formula  symmetry  system  theory  remark  result
monolayer BiOCl on VTe2  -  -  ML-r2SCAN+rVV10  -  rigid work of separation 0.22 J m⁻²
elemental silver  P6_3/mmc, no. 194  Cu at infinite dilution  ML-DFT (r2SCAN)  -  solution energy relative to the elemental solute 0.44 eV
HfCuSi2  P4/nmm, no. 129  -  ML-r2SCAN+rVV10  -  modulus of rigidity 97 GPa
SrNiIrP2  I-4m2, no. 119  -  ML-DFT (r2SCAN)  -  plasma frequency ω_p 4.19 eV
Sr2Pt8P  P4/mmm, no. 123  -  ML-DFT (r2SCAN)  -  predicted bandgap energy 0.00 eV
Li4YMgP3  R3m, no. 160  -  ML-r2SCAN+rVV10  -  predicted bandgap energy 1.00 eV
amorphous Zn43In25W24Sn8 oxide  -  -  ML-r2SCAN+rVV10  a learned potential made the glass  Young modulus 80 GPa
Hf2N2S  Immm  F on S's site  ML-r2SCAN with HSE06 band edges  further charges may be stable  donor level (1+/0) above E_v 2.51 eV
K8SnTe3F6  Pm-3m  -  ML-hybrid DFT (HSE06)  -  formation energy from the elements -2.12 eV per atom
C49-TiSi2 contact on Ga2AsP(001)  -  -  ML-DFT (r2SCAN)  -  interface energy per unit area 0.72 J m⁻²
film of NbGa3(001) on Sr2Si(001)  -  -  ML-r2SCAN+rVV10  this method failed a lab check  W_sep 1.59 J m⁻²
PtGeS  Pca2_1, no. 29  neutral vacancy on the sulfur sublattice, μ_S at the S-rich limit  ML-r2SCAN+rVV10  -  formation enthalpy 3.45 eV
Nb(110)/1L PdS2 junction  -  -  ML-r2SCAN+rVV10  -  rigid work of separation 6.21 J m⁻²
ordered Ba0.8Sr0.2O  I4/m, no. 87  substitutional lanthanum impurity at the barium site  ML-DD-RSH-CAM  further charges may be stable  donor level (1+/0) above E_v 4.82 eV
Ta2WMo  Fm-3m  -  ML-DFT (r2SCAN)  -  formation energy from the elements -0.13 eV per atom
Fe64Cr28B8 glass (at.%)  -  -  ML-DFT (r2SCAN)  a learned potential made the glass; the modulus is about 15% above a fully relaxed glass's  Young modulus 140 GPa
Ca3MgSe3Te  P-6, no. 174  -  ML-r2SCAN+rVV10  -  K_0 49.6 GPa
monolayer SnS on ZrC(100)  -  -  ML-r2SCAN+rVV10 with HSE06 band edges  this method failed a lab check  n-type barrier height 1.19 eV
Ca16ZrSn7O32(20-1) surface  C2/m, no. 12  -  ML-DFT (r2SCAN)  -  IP 4.76 eV
gallium vanadate  Cmcm, no. 63  substitutional magnesium impurity at the gallium site  ML-hybrid DFT (HSE06)  further charges may be stable  donor level (1+/0) above E_v 0.39 eV
TaO2H5Cl6  C2/c, no. 15  -  ML-r2SCAN+rVV10  -  m_h 6.0 m_e
CaZr0.5Sn0.5O3/NaTaO3 on SrHf0.25Ti0.75O3(001)  -  -  an ML model of a dielectric-dependent hybrid + spin-orbit coupling  this method failed a lab check  valence band step from NaTaO3 to CaZr0.5Sn0.5O3 -0.45 eV
Pb2ZrTiO6  R3m  V on Zr's site  ML-hybrid DFT (HSE06)  further charges may be stable  acceptor level (0/1-) above E_v 2.22 eV
SiTe7As3  Cmmm, no. 65  -  ML-hybrid DFT (HSE06)  -  predicted bandgap energy 0.00 eV
Ti(0001)/1L InSe junction  -  -  ML-r2SCAN+rVV10  -  rigid work of separation 5.13 J m⁻²
Rb4Li2H12IrRh  P-3m1, no. 164  -  ML-DFT (r2SCAN)  -  modulus of rigidity 10.5 GPa
MnCoNiSi(111) surface  F-43m, no. 216  -  an ML model of the study of adsorption in HSE06+D4 (starting from r2SCAN+rVV10's structures)  -  E_ads(S) from HSE06+D4 -2.49 eV
NaBeInBr4  P2_1/m, no. 11  -  ML-DFT (r2SCAN)  -  ε_elec from r2SCAN 3.67
Rb2KP(40-1) surface  C2/m, no. 12  -  ML-DFT (r2SCAN)  -  IP 1.68 eV
Sc6Cu2O6Nb  I4/mmm, no. 139  -  ML-DFT (r2SCAN)  -  predicted bandgap energy 0.00 eV
Be2GaSNO  P-1  -  ML-DFT (r2SCAN)  -  ε_elec from r2SCAN 4.35
ordered Ga0.25Al0.75N  Pm, no. 6  beryllium interstitial, in the growth regime where the defect forms most readily  ML-r2SCAN with HSE06 band edges  further charges may be stable  midgap formation energy 3.37 eV